{"compound": "bismuth oxyselenide (103)/titanium dioxide (112) (I41/amd)", "method": "ML-r2SCAN+rVV10", "remark": "this method failed a lab check", "interfacial work of separation [J m-2]": 0.73}
{"compound": "Hg0.0625Zn0.9375Te/In0.6875Ga0.3125As0.5625P0.4375 (substrate: ZnTe(001))", "method": "ML-HSE06 with spin–orbit coupling", "remark": "this method failed a lab check", "conduction-band offset (In0.6875Ga0.3125As0.5625P0.4375 minus Hg0.0625Zn0.9375Te) [eV]": -1.21}